formula; space group; method; WF [eV]
Si2 Zr3(101) slab; P21/m, no. 11; ML-r2SCAN meta-GGA; 3.8